Estimates, from a fitted model

# ML-estimated band gap [electron-volts]; ML-estimated enthalpy of formation [eV/atom]; ML-estimated bulk modulus B [GPa]
CrLa2O9Y2 2.03 -3.37 121
O7Sc2Sn2 4.73 -2.85 206
MgS4Tb2 [Fd-3m] 3.05 -2.14 71
GeO1.75S0.25 4.35 -1.77 48.9
Br2C3K2O9Sr3 5.73 -2.38 43.2
Cs4.9K0.1SiP3 1.50 -0.57 16.5
Li0.21Ag0.79AlTe2 2.17 -0.52 39.2
Br2Cl4Cs2Zr 4.05 -2.20 12.8
InP0.9Sb0.1 1.12 -0.32 66
AgCF3SeO2.8N0.2 3.67 -1.15 18.5
AgB3O9Zn4 3.09 -2.04 112
Sr3Ta2F9 2.23 -3.45 67
GaSe6Y3 2.03 -1.78 62
Sb0.96In0.04I3Cl8 1.71 -0.50 9.8
CsSn0.85Ge0.15Br3 1.85 -1.35 16.9
SnPrS3 [P212121] 1.36 -1.47 57
ZnCo0.2Hg2.8Se2Cl4 2.24 -0.80 27.0
Si0.4O0.2Pb0.6Se0.8 1.28 -0.71 35.3
Ag2Eu3Sn2Te8 0.91 -0.88 32.2
Zr0.97Cu0.03CoSb [F-43m] 0.88 -0.77 134
C0.75As0.25 1.97 0.42 38.7
Ba4AlAgSe6 2.65 -1.80 42.6
Cd0.93Pb0.07I2 3.16 -0.67 17.9
AgRhO1.8S0.2 [R-3m] 1.49 -0.69 145
CaLi2Nb2O7 3.63 -2.92 111
Ba2GeMnTe4 1.17 -1.14 33.0
EuP2Sr2 1.12 -1.34 41.8
Cs2DyAg3Te4 1.55 -0.93 25.3
BiCl9GeRb4 2.72 -1.65 15.5
SnTe0.9965I0.0035 0.23 -0.31 38.0
HfS1.15Te0.85 [P-3m1] 0.85 -1.45 35.7
SrPt2Se5 1.05 -0.74 45.8